Estimates from a network trained on simulations

ML-r2SCAN+U run on BaTiF6 in Fm-3m finished: estimated E_gap = 5.61 eV
ML-r2SCAN+rVV10 run on C10H4ClFeO4S in P-1, No. 2 finished: electron band mass = 12.2 m_0
ML-r2SCAN run on W on ZnO(0001) finished: γ_int = -0.11 J/m²
ML-r2SCAN run on LuSi/Ge (001) interface finished: γ_int = 0.31 J/m²
ML-r2SCAN run on Y6Rh2In in Cm finished: shear modulus μ = 22.0 GPa
ML-r2SCAN+U run on Mn3Co2Ag6F17 (0 0 1) surface in P4_122, No. 91 finished: surface energy γ = 0.50 J/m²
ML-r2SCAN with HSE06 band edges run on Cu2LaAlO4 in I-4, No. 82, Al vacancy (V_Al), growth conditions giving the lowest defect formation energy (remark: further charges may be stable) finished: midgap formation energy = 0.80 eV
ML-r2SCAN with HSE06 band edges run on weberite-type Dy3TaO7 in C222_1, No. 20, Dy antisite on the O site (Dy_O) (remark: further charges may be stable; 4f levels left out) finished: (+1/0) thermodynamic transition level above the valence band edge = 3.94 eV
ML-r2SCAN run on Cu2Si in P63/mmc, (0001) surface finished: surface energy γ = 0.90 J/m²
ML-r2SCAN+rVV10 run on Li2Zn3GeTe3Se2S (1 4 1) surface in P1, No. 1 finished: surface energy γ = 0.49 J/m²
ML-r2SCAN run on AlTb3N2 in P6_3/mmc, No. 194, Al and Tb on each other's sites, charge: 0 finished: defect formation energy E_form of a closely spaced antisite pair = 3.16 eV
ML-r2SCAN run on Er2Pt/c-BN (110) interface finished: γ_int = 2.38 J/m²